Si3Al in Fm-3m, No. 225 by ML-r²SCAN → λ_dip (reflectance) 586 nm
La3GaN in Cmmm, No. 65 by ML-r²SCAN → λ_dip (reflectance) 552 nm
Li4SnSb in P4mm, No. 99 by ML-r²SCAN → λ_dip (reflectance) 575 nm
Sr2CeGa4 in Immm, No. 71 by ML-r²SCAN → λ_dip (reflectance) 476 nm
Mg6RuAs2 in P-62m, No. 189 by ML-r²SCAN → λ_dip (reflectance) 486 nm
Ir3In8Ga in Pm-3m, No. 221 by ML-r²SCAN → λ_dip (reflectance) 525 nm
La3Tm9Zr12Sc4Sn16 in P3m1, No. 156 by ML-r²SCAN → λ_dip (reflectance) 511 nm
Y2HfIn in P4/mmm, No. 123 by ML-r²SCAN → λ_dip (reflectance) 462 nm
Cu5Te4 in I-42m, No. 121 by ML-r²SCAN → λ_dip (reflectance) 574 nm
SrPtAg in P2_1/c, No. 14 by ML-r²SCAN → λ_dip (reflectance) 507 nm
CrB-type ThPt by ML-r²SCAN → λ_dip (reflectance) 439 nm
Zr2W3C4 in P6_3/mmc, No. 194 by ML-r²SCAN → λ_dip (reflectance) 476 nm
Ti2NiPtCu2In2 in P-4m2, No. 115 by ML-r²SCAN → λ_dip (reflectance) 518 nm
HfTiAl12CrNi10Pd3 in F-43m, No. 216 by ML-r²SCAN → λ_dip (reflectance) 499 nm
HgScSb in I4/mmm, No. 139 by ML-r²SCAN+rVV10 → λ_dip (reflectance) 535 nm
BaYCuIn in P4mm, No. 99 by ML-r²SCAN → λ_dip (reflectance) 576 nm
YMg3In4Ni8 in Imm2 by ML-r²SCAN → λ_dip (reflectance) 438 nm
Ni2Zn3Tl in P6/mmm, No. 191 by ML-r²SCAN → λ_dip (reflectance) 615 nm
MoCu2Zn in P4/mmm, No. 123 by ML-r²SCAN → λ_dip (reflectance) 556 nm
Sr4Zn10BiPd7 in I4/mmm, No. 139 by ML-r²SCAN → λ_dip (reflectance) 458 nm
ScCu2In in P6_3/m, No. 176 by ML-r²SCAN → λ_dip (reflectance) 457 nm
Sr3Ga5 in Fdd2 by ML-r²SCAN → λ_dip (reflectance) 454 nm
LaMg9Fe2 in R-3m by ML-r²SCAN → λ_dip (reflectance) 550 nm
NbRh in I4/mcm, No. 140 by ML-r²SCAN → λ_dip (reflectance) 542 nm